These calculated values have been blurred a little, so none is exact.

With the approximate r2SCAN functional, the minimum computed energy of the pair at 4.91 Å relative to the pair at its shortest separation (total charge +1) for the F-Hf pair (F<sub>O</sub>–Hf<sub>Zr</sub>) in monoclinic zirconium dioxide (P2<sub>1</sub>/c) works out to -0.16 eV.
What does approximate HSE06 give for the pair binding energy (Ga<sub>Sn</sub><sup>0</sup> + Ga<sub>Sn</sub><sup>+</sup> ⇌ (Ga<sub>Sn</sub>–Ga<sub>Sn</sub>)<sup>+</sup>, energy cost of separating the pair) of the Ga-Ga pair (Ga<sub>Sn</sub>–Ga<sub>Sn</sub>) in tetragonal rutile stannic oxide (remark: the host may rearrange around Ga_Sn–Ga_Sn(+1))? 0.33 eV.
With the approximate HSE06 functional, the pair binding energy (E<sub>F</sub> at the CBM, energy cost of separating the pair) for the In-O pair (In<sub>Ga</sub>–O<sub>As</sub>) in gallium(III) arsenide (remark: the host may rearrange around O_As(-1)) works out to about 0.7 eV.
In approximate HSE06, the pair binding energy (neutral defects, energy cost of separating the pair) associated with the Al-O pair (Al<sub>Si</sub>–O<sub>C</sub>) in 4H-silicon carbide is about 3.15 eV.
